Estimates, from a fitted model

For each compound: ML-estimated bandgap [eV]; ML-estimated formation enthalpy [eV/atom]; ML-estimated volume per atom [Å³]; ML-estimated Debye temperature [K]; ML-estimated highest phonon frequency [cm-1]
KYbZnS3 = 2.5, -1.68, 23.6, 237, 347
ErFe₂O₆Sc = 1.8, -2.83, 11.03, 526, 677
Ca0.98Ba0.02Cl2 = 7.6, -2.77, 27.9, 259, 248
Al2BeSe4 = 3.8, -1.05, 22.0, 319, 480
Bi₂Te₁.₈₂S₁.₁₈ = 0.26, -0.23, 30.8, 173, 200
Li2CeBi2HSe5 = 0.9, -0.97, 23.8, 185, 710
Ga₀.₉In₀.₁HO₂ = 4.7, -1.81, 8.65, 554, 2130
Ba₂Fe₂S₇Y₂ = 1.2, -1.88, 23.9, 275, 361
NdOS₂Sb = 1.4, -1.83, 21.2, 251, 485
Ag₂GeS₂.₄₂Se₀.₅₈ = 1.8, -0.29, 22.5, 195, 415
Sr4GeRuO8 = 1.2, -2.63, 13.83, 422, 722
Cd₃CeSb₃ = 0.24, -0.45, 29.4, 186, 172
Rb₀.₂Cs₀.₈LiB₂H₈ = 7.0, -0.39, 12.03, 273, 2396
BrCdCs₂Sb = 1.6, -0.94, 41.9, 124, 170
Rb3PrRe3O9 = 1.2, -2.10, 14.74, 363, 718
Sn0.99Fe0.01Te2 = 0.39, -0.21, 31.7, 156, 177